Surrogate-model predictions

Crystal	Functional	Remark	Work of separation [J/m²]
Pt(100)/TaRuSb(110) junction	estimated r²SCAN+rVV10	this method failed a lab check: work of separation	4.43